ML-r2SCAN+U gives Sr2InRhO5 in Cmc21 a predicted VBM–CBM gap of 1.6 eV.

ML-r²SCAN gives a neutral oxygen vacancy (Vac_O) in KDyV2O7·2H2O in P21/c (oxygen-rich environment) a defect formation enthalpy ΔHf of 3.3 eV.

ML-r2SCAN+rVV10 gives K2PdCl4(100) on a Cu2SnS3(010) substrate (remark: this method failed a lab check) a work per unit area to separate the interface into two free surfaces of 0.2 J/m^2.

ML-r²SCAN gives the (102) face of CaW2As2 in I4/mmm a work function Φ of 4.0 eV.

ML-HSE gives C6H12HfN8O2 in C2/c a clamped-ion dielectric permittivity ε(∞) of 2.7.

ML-r²SCAN gives ordered LaMg1.5Zn0.5 in R-3m a formation energy per atom of -0.2 eV per atom.

ML-r2SCAN+rVV10 predicts that NbAlGaSn2Bi in P-3m1 has a modulus of elasticity in shear of 29 GPa.

ML-r2SCAN+rVV10 predicts that amorphous In19.4Hf14.1Zn4.6O61.9 (remark: a learned potential made the glass) has a Young's modulus E of 118 GPa.

ML-r²SCAN predicts that a neutral Ti vacancy in TiAl4ZnInPd2 in P63/mmc (Ti-rich) has a defect formation enthalpy ΔHf of 1.9 eV.

an ML model of a dielectric-dependent hybrid + spin-orbit coupling predicts that a SrZrO3/PbSnO3 heterostructure, strained to LaScO3 (001) (remark: this method failed a lab check) has a conduction-band edge of the second layer above that of the first layer of -1.8 eV.

ML-HSE predicts that Ac9TiCrCo2Os3 in P4/mmm has a predicted VBM–CBM gap of 0.0 eV.

ML-r2SCAN on a learned potential's paths predicts that Ga migration by the interstitial mechanism in YGa4N5 in Pmn21 (charge: 1, path: the easiest) has an E_mig of 0.8 eV.

ML-HSE gives As on Ga's site in SrGaGeTeAs2 in R32 (remark: further charges may be stable) a charge-state transition level (+/0) referenced to the VBM of 0.4 eV.

ML-r2SCAN+rVV10 gives Ba6OSe3S2 in C2/m a bulk modulus B0 of 44 GPa.

ML-r2SCAN+rVV10 gives TiGe2(010) on a Mo2B(211) substrate (remark: this method failed a lab check) a work per unit area to separate the interface into two free surfaces of 3.5 J/m^2.

ML-r²SCAN predicts that La3Mg2Al5ZnGa4Ag3 in P3m1 has a predicted VBM–CBM gap of 0.0 eV.

ML-r²SCAN predicts that amorphous Si30.7Mg7.7O46.8N14.8 (remark: a learned potential made the glass) has an energy of formation per atom of -2.4 eV per atom.

ML-r²SCAN gives BaHf(AsO4)2 in C2/m (remark: without LO-TO splitting) a top zone-centre optical mode of 957 1/cm.

ML-r²SCAN gives the (20-21) face of Ti7Nb4P2RuS10 in P63/mmc a r2SCAN-calculated carbon adsorption energy ΔE_C of 2.2 eV.

an ML model of the study of a defect (r2SCAN, against HSE06's band edges, with one trapped carrier's self-interaction removed) predicts that interstitial hydrogen (H_i) in Nb2O5 in C2/c (remark: further charges may be stable) has an E_form (mid-gap Fermi level, growth conditions favoring the defect) of -0.6 eV.

ML-r²SCAN predicts that the (11-20) face of Li2Ge(OH)6 in P-31m has an ionization potential of 6.6 eV.

ML-r2SCAN+rVV10 predicts that double-layer MoAg2S4 (remark: this method failed a lab check) has an energy per unit area required to separate the layers of 0.25 J/m^2.

ML-r2SCAN with HSE06 band edges gives sulfur incorporated on the chlorine sublattice (S_Cl) in Zn2PCl in I41/amd (remark: further charges may be stable) a charge-state transition level (0/−) referenced to the VBM of 0.3 eV.

ML-r2SCAN+rVV10 with HSE06 band edges predicts that a sulfur vacancy (V_S) in KErP2S7 in P21/c (Δμ at the growth limit of lowest defect ΔHf) (remark: further charges may be stable) has a formation energy with the Fermi level at midgap of 0.9 eV.

ML-r2SCAN with HSE06 band edges predicts that N on O's site in Bi12TiO20 in I23 (in the growth that favours it most) (remark: further charges may be stable) has a formation energy with the Fermi level at midgap of 2.8 eV.

ML-r²SCAN predicts that Zr2Mg4C in I4/m has a formation energy per atom of -0.2 eV per atom.

ML-r2SCAN+rVV10 predicts that the Au(110)/ML GeS contact has a Wad (unrelaxed) of 1.1 J/m^2.

ML-r2SCAN+rVV10 predicts that the VTe2/ML arsenene contact has a Wad (unrelaxed) of 0.3 J/m^2.

ML-r²SCAN predicts that amorphous cobalt-zirconium-tantalum (54 at.% Co, 38 at.% Zr and 8 at.% Ta) (remark: a learned potential made the glass) has a density ρ of 8.6 g/cc.

ML-r²SCAN predicts that Mg3MoN4 in Pmn21 has a static εr of 10.

ML-HSE06 + spin-orbit coupling predicts that AlAs0.8125Sb0.1875/In0.875Ga0.125P on AlAs0.875Sb0.125(001) (remark: this method failed a lab check) has a valence-band edge of the first layer above that of the second layer of 0.2 eV.

ML-r2SCAN+rVV10 with HSE06 band edges predicts that W5Si3(110) on top of MgTi2O5(110) (remark: this method failed a lab check) has an electron injection barrier of 0.6 eV.